crystal  symmetry  case  theory  result
LiIn2GaAgSe5  P1, no. 1  -  ML-DFT (r2SCAN)  directionally averaged lattice thermal conductivity κl at 300 K for a monoisotopic composition (Peierls–Boltzmann equation, r2SCAN) 1.46 W/m-K
Mg2UTaF12  Fm-3m, no. 225  T = 300 K  ML-DFT (r2SCAN)  isotopically pure κph 2.26 W/m-K
Cd2HfO4  P4322, no. 95  -  ML-DFT (r2SCAN)  directionally averaged lattice thermal conductivity κl at 300 K for a monoisotopic composition (Peierls–Boltzmann equation, r2SCAN) 5.3 W/m-K
HfV2ZnCu3O10  Pca21, no. 29  T = 300 K  ML-r²SCAN+U  isotopically pure κph 1.82 W/m-K